Estimates for ideal, clean interfaces

Task: estimate the estimated r²SCAN+rVV10 result for Fm-3m Rh(111) on Pmmn TaNi3(001).
Answer: ideal work of separation 4.8 J/m2

Q: What does estimated r²SCAN+rVV10 give for orthorhombic Co₂Si (001) on top of tetragonal VNi₃ (001)?
A: The ideal work of separation is 5.18 J/m2.

Q: What does estimated r²SCAN+rVV10 give for orthorhombic InSbS₃ (001) on top of orthorhombic SrSi₆N₈ (010)?
A: The ideal work of separation is 0.86 J/m2.

Q: What does estimated r²SCAN+rVV10 give for orthorhombic RuB₂ (001) on top of hexagonal VB₂ (10-12)?
A: The ideal work of separation is 4.16 J/m2.